Properties predicted by machine learning for real and hypothetical materials.

Fm-3m Au(100) on R-3m Bi2Se3(0001) | ML-r2SCAN+rVV10 with HSE06 band edges (remark: this method failed a lab check) | barrier height Φ$_{Bp}$ 1.06 eV
BaYAu$_2$Ga$_2$ (#164) | ML-r2SCAN | D$_{calc}$ 8.67 g/cm^3
Ge$_2$Al (#123) | ML-r2SCAN | imaginary part of the interband dielectric function at 0.75 eV 6.7
ZrCu$_3$P$_2$ (#12) | ML-r2SCAN | saturation magnetization 0.032 T
C$_{12}$H$_{28}$O$_4$P$_2$Li$_4$ (#2) | ML-r2SCAN + spin-orbit coupling | VB spin splitting 0.00 meV
In$_{0.375}$Ga$_{0.625}$As$_{0.75}$P$_{0.25}$/Ga$_{0.3125}$In$_{0.6875}$P heterostructure (substrate: GaAs(001)) | ML-HSE06 + spin-orbit coupling | estimated band gap E$_g$ of the first layer 1.10 eV
Tb3AgSnSe7 (P63) | ML-r2SCAN shifted to the HSE06 gap | theoretical maximum power conversion efficiency of a 0.5 μm thick solar cell from direct absorption 15.1 %
AuPS4 (P-1), F on S's site, in the growth that favours it most | ML-r2SCAN+rVV10 with HSE06 band edges (remark: further charges may be stable) | energy of formation for net charge -1 with the electron chemical potential at the VBM 2.53 eV
Pa$_7$Mo$_2$O$_9$ (#139) | ML-r2SCAN | Fermi-level spin polarization magnitude 3.6 %
Ca$_3$Au$_4$Ge$_4$ (#71) | ML-r2SCAN | imaginary part of the interband dielectric function at 1 eV 25.0
Ce$_2$GaAs (#63) | ML-r2SCAN | lowest free-carrier plasma energy 0.90 eV
film of cubic Co$_2$MnGa(100) on tetragonal ZnP$_2$(001) | ML-r2SCAN+rVV10 | closest atomic contact across the interface 2.18 angstrom